Estimates, from a fitted model

Furthermore, SrHfCu₂SnSe₆ exhibits an ML-estimated Debye temperature θ_D of 159 kelvin. Likewise, HfPtSe3 possesses an ML-estimated Debye temperature of 193 K.